# Learned estimates of DFT results for known or invented materials

TiN on Si(001), with interfacial Au / ML-r2SCAN with HSE06 band edges (remark: this method failed a lab check) / electron barrier: 0.61 eV
tetragonal FePt(001) on top of cubic InAs(110) / ML-r2SCAN+rVV10 with HSE06 band edges (remark: this method failed a lab check) / electron barrier: -0.45 eV
Fe2SnGe (P6/mmm), (20-21) surface / ML-DFT-r2SCAN / surface energy: 1.26 J/m2
bilayer NaTi2O4(OH) / ML-r2SCAN+rVV10 (remark: this method failed a lab check) / work of separation: 0.502 J/m²
Y6Pt2Se3S (C2/m) / ML-r2SCAN+rVV10 (remark: without LO-TO splitting) / highest zone-center phonon: 236 cm-1
chalcopyrite AuInS2 / ML-DFT-r2SCAN / mean linear thermal expansion at 300 K: 6.4 ppm/K
Hf2Co (1 0 0) (#140) / ML-DFT-r2SCAN / work function: 3.73 eV
In2Ta2O5 (#71) / ML-DFT-r2SCAN / estimated band gap: 0.00 eV
Y2Al9Ge2B15 (P-3m1) / ML-r2SCAN+rVV10 / bulk modulus: 147 GPa
Al0.5625Ga0.4375N/Mg0.125Cd0.125Zn0.75O on Cd0.125Zn0.875O(10−10) / ML-HSE06 + SOC (remark: this method failed a lab check) / electron barrier from the first layer into the second: -0.92 eV
Bi2MoO6 (#15) / ML-r2SCAN+U / shear modulus: 37.2 GPa
amorphous Al2O3-Ga2O3-MgO-WO3 (21.7 mol% MgO, 13.3 mol% Ga2O3 and 11.7 mol% WO3, balance Al2O3) / ML-r2SCAN+rVV10 (remark: a learned potential made the glass) / formation energy: -2.89 eV/atom
La4Ni16Pd3Rh (1 1 0) (#65) / ML-DFT-r2SCAN / adsorption energy of H2O by r2SCAN: -0.84 eV
amorphous Ca69B21Ta10 / ML-DFT-r2SCAN (remark: a learned potential made the glass) / density: 2.44 g/cm³
Rb2CrGa2MoRuO12 (P63/mmc) / ML-r2SCAN+U and HSE06 / electronic permittivity: 3.84
Li2MgSi (#78) / ML-r2SCAN+rVV10 / estimated band gap: 0.31 eV